Cs2HgGeTe4 (I-42m) | ML-r²SCAN+rVV10 shifted to the HSE06 gap | direct-transition absorption coefficient α(589 nm) 8.2 per μm